These calculated values have been blurred a little, so none is exact.

Note that the approximate hybrid DFT (HSE06) donor ionization energy (+1/0) for Re on W's site in 2H-WS2 (P63/mmc) (remark: the donor level of Re_W is probably too deep) is 0.13 eV.
Estimated (0/−1) defect level below the bottom of the conduction band for the Na_Ca–V_F pair in cubic calcium fluoride (approximate hybrid DFT (HSE06)): 1.23 eV.
As for the Sc_Hf–Ti_Hf pair in monoclinic hafnium oxide (P21/c) (remark: the host may rearrange around Sc_Hf–Ti_Hf(+1)), the (+2/+1) defect level below the bottom of the conduction band with approximate hybrid DFT (HSE06) comes out at about 5.5 eV.
Density functional theory with approximate hybrid DFT (HSE06) puts the (−1/−2) defect level below the bottom of the conduction band for Be on Ga's site next to Fe on Ga's site in beta-Ga2O3 (C2/m) at 0.40 eV.
Estimated (+1/−1) defect level below the bottom of the conduction band for the C_O–F_O pair in β-gallium oxide (C2/m) (approximate hybrid DFT (HSE06)): 0.79 eV.
For N on P's site in zinc-blende GaP (F-43m) (remark: at or just beyond a band edge in HSE06), the (0/−1) defect level below the bottom of the conduction band expected from approximate hybrid DFT (HSE06) is about 0.17 eV.
Next is Na on Mg's site next to Na on Mg's site in MgO (Fm-3m), where approximate hybrid DFT (HSE06) puts the (−1/−2) defect level below the bottom of the conduction band at 5.64 eV.
The (0/−1) defect level below the bottom of the conduction band for the Sr_Hf–Ta_Hf pair in baddeleyite-type hafnium oxide, according to approximate hybrid DFT (HSE06), is about 5.0 eV.
Going by approximate hybrid DFT (HSE06), the (+4/+3) defect level below the bottom of the conduction band for the S_C–V_C pair in 4H-silicon carbide (remark: S_C–v_C(+4) may not be converged) should be 2.30 eV.
The predicted (+3/0) defect level below the bottom of the conduction band for the As_N–Mg_Ga pair in wurtzite gallium nitride (remark: As_N–Mg_Ga(+3) has rearranged away from the named sites; As_N–Mg_Ga can rearrange into a lower defect), using approximate hybrid DFT (HSE06), is about 3.04 eV.
[approximate hybrid DFT (HSE06)] The (−1/−3) defect level below the bottom of the conduction band for Ge on Si's site next to interstitial H in β-Si3N4 (P63/m) (remark: some electrons of Ge_Si–H_i(-3) may be the host's own) is about -0.3 eV.
The entry for the C_i–N_i pair in silicon-I records the approximate hybrid DFT (HSE06) (0/−1) defect level below the bottom of the conduction band as -0.02 eV.
For the Ga_Si–Hf_Si pair in quartz (silica) (P3221) (remark: Ga_Si–Hf_Si(0) has rearranged away from the named sites; Ga_Si–Hf_Si(-1) is lower with its parts further apart), the approximate hybrid DFT (HSE06) (0/−1) defect level below the bottom of the conduction band is 6.00 eV.
The approximate hybrid DFT (HSE06) result for the donor ionization energy (+1/0) of the B_Si–Mg_Si pair in 4H-silicon carbide (remark: B_Si–Mg_Si can rearrange into a lower defect) is 2.91 eV.
The value we adopt for the approximate hybrid DFT (HSE06) (−1/−2) defect level below the bottom of the conduction band of the N_O–Sr_Hf pair in polar orthorhombic hafnium oxide (Pca21) is about 3.49 eV.
